These calculated values have been blurred a little, so none is exact

According to approximate HSE06, Al on Si's site next to a vacancy of N in β-Si3N4 (space group P63/m) has an association energy for Al_Si⁻ + Va_N³⁺ → (Al_Si–Va_N)²⁺ (energy released on pairing) of 2.14 eV. According to approximate HSE06, a complex of a B substitutional and a N substitutional in C (space group Fd-3m, #227) has an association energy for Fermi level in the middle of the gap (energy released on pairing) of 2.46 eV. According to approximate HSE06, a complex of a Lu-on-Hf substitution and an Y-on-Hf substitution in monoclinic HfO2 (space group P21/c, #14) (remark: the host may rearrange around Lu_Hf–Y_Hf(+1); the host may rearrange around Y_Hf(+1)) has an association energy for Lu_Hf⁰ + Y_Hf⁺ → (Lu_Hf–Y_Hf)⁺ (energy released on pairing) of 0.84 eV. According to approximate HSE06, a complex of an As-on-N substitution and the Be interstitial in GaN (remark: the host may rearrange around As_N–Be_i(0)) has an association energy for As_N⁰ + Be_i²⁺ + 2 e⁻ → (As_N–Be_i)⁰ (energy released on pairing) of 0.15 eV. At the approximate HSE06 level, a complex of a P-on-Si substitution and antisite Si on the Hf sublattice in hafnon (HfSiO4) shows an association energy for neutral defects (energy released on pairing) of 2.11 eV. At the approximate HSE06 level, a zinc divacancy in InGaZnO4 (space group P2/m, #10) (ordered mixed crystal) (remark: v_Zn–v_Zn can rearrange into a lower defect; the host may rearrange around v_Zn(+1); a lower state of v_Zn(+1) may be missing) shows an association energy for Va_Zn²⁻ + Va_Zn⁺ → (Va_Zn–Va_Zn)⁻ (energy released on pairing) of 1.02 eV. According to approximate HSE06, a complex of a La-on-Zr substitution and a Ti-on-Zr substitution in m-ZrO2 has an association energy for La_Zr⁻ + Ti_Zr⁰ → (La_Zr–Ti_Zr)⁻ (energy released on pairing) of 0.19 eV. At the approximate HSE06 level, a lanthanum–oxygen divacancy in hexagonal La2O3 (remark: the host may rearrange around v_La–v_O(+2); a lower state of v_La–v_O(+2) may be missing; the host may rearrange around v_La(0)) shows an association energy for Va_La⁰ + Va_O²⁺ → (Va_La–Va_O)²⁺ (energy released on pairing) of 0.95 eV. According to approximate HSE06, Li on Ga's site next to Si on Ga's site in β-Ga2O3 (space group C2/m) has an association energy for Li_Ga²⁻ + Si_Ga⁺ → (Li_Ga–Si_Ga)⁻ (energy released on pairing) of 0.96 eV. According to approximate HSE06, a complex of an As-on-Te substitution and an As-on-Te substitution in CdTe (remark: the host may rearrange around As_Te–As_Te(0)) has an association energy for neutral defects (energy released on pairing) of 0.13 eV. At the approximate HSE06 level, a complex of a Si-on-Sb substitution and a vacant Ga site in GaSb (remark: Si_Sb–v_Ga can rearrange into a lower defect) shows an association energy for Si_Sb⁻ + Va_Ga⁻ → (Si_Sb–Va_Ga)²⁻ (energy released on pairing) of -0.24 eV. At the approximate HSE06 level, N on B's site next to N on B's site in h-BN (space group P63/mmc) shows an association energy for N_B⁰ + N_B⁺ → (N_B–N_B)⁺ (energy released on pairing) of -0.08 eV. According to approximate HSE06, the Ge–vacancy pair in Si has an association energy for neutral defects (energy released on pairing) of 0.01 eV. According to approximate HSE06, a complex of a B-on-C substitution and a P-on-Si substitution in 3C-SiC has an association energy for neutral defects (energy released on pairing) of 2.82 eV. At the approximate HSE06 level, a complex of a Mg-on-Ga substitution and an O-on-P substitution in GaP shows an association energy for Mg_Ga⁻ + O_P⁰ → (Mg_Ga–O_P)⁻ (energy released on pairing) of 0.98 eV. According to approximate HSE06, a complex of a B-on-Al substitution and a Si-on-Al substitution in AlN has an association energy for Fermi level at the conduction band minimum (energy released on pairing) of 1.13 eV. According to approximate HSE06, C on P's site next to Cd on In's site in zinc-blende InP (space group F-43m) (remark: C_P–Cd_In(+2) can rearrange into a lower defect; the host may rearrange around C_P–Cd_In(+2); C_P–Cd_In can rearrange into a lower defect) has an association energy for C_P⁻ + Cd_In⁻ + 4 h⁺ → (C_P–Cd_In)²⁺ (energy released on pairing) of 0.65 eV. At the approximate HSE06 level, N on O's site next to interstitial H in rhombohedral LaAlO3 (space group R-3c) shows an association energy for N_O⁻ + H_i⁺ → (N_O–H_i)⁰ (energy released on pairing) of 1.82 eV. At the approximate HSE06 level, a complex of a F-on-O substitution and an Y-on-Sn substitution in tetragonal SnO (remark: F_O–Y_Sn(0) has rearranged away from the named sites) shows an association energy for F_O⁺ + Y_Sn⁺ + 2 e⁻ → (F_O–Y_Sn)⁰ (energy released on pairing) of 0.88 eV. According to approximate HSE06, a complex of a Hf-on-Al substitution and a Si-on-Al substitution in alpha-Al2O3 has an association energy for Hf_Al⁻ + Si_Al⁻ → (Hf_Al–Si_Al)²⁻ (energy released on pairing) of 2.36 eV. At the approximate HSE06 level, a complex of a C-on-O substitution and a F-on-O substitution in ordered Hf0.5Zr0.5O2 (space group Pc, #7) (ordered mixed crystal) (remark: the host may rearrange around C_O–F_O(+7); C_O–F_O(+7) may not be converged; the host may rearrange around C_O(+6); C_O(+6) may not be converged) shows an association energy for C_O⁶⁺ + F_O⁺ → (C_O–F_O)⁷⁺ (energy released on pairing) of -1.02 eV. According to approximate HSE06, a complex of a Ga-on-Mg substitution and a Li-on-Mg substitution in MgO has an association energy for neutral defects (energy released on pairing) of 6.1 eV. According to approximate HSE06, C on O's site next to Zn on In's site in bixbyite In2O3 (space group Ia-3) (remark: C_O–Zn_In(+5) may not be converged; C_O(+6) may not be converged; the host may rearrange around Zn_In(+1)) has an association energy for Fermi level at the host's own trapped hole's level (energy released on pairing) of 2.35 eV. According to approximate HSE06, a complex of a Ga-on-Ti substitution and a Ga-on-Ti substitution in rutile TiO2 (remark: sensitive to the host's soft mode; Ga_Ti–Ga_Ti can rearrange into a lower defect) has an association energy for Ga_Ti⁻ + Ga_Ti⁻ → (Ga_Ti–Ga_Ti)²⁻ (energy released on pairing) of -0.24 eV. According to approximate HSE06, a complex of a N-on-O substitution and the H interstitial in C-type Sc2O3 has an association energy for N_O²⁺ + H_i⁺ → (N_O–H_i)³⁺ (energy released on pairing) of -0.2 eV. At the approximate HSE06 level, a complex of the H interstitial and the H interstitial in AlAs shows an association energy for H_i⁻ + H_i⁺ → (H_i–H_i)⁰ (energy released on pairing) of 1.77 eV.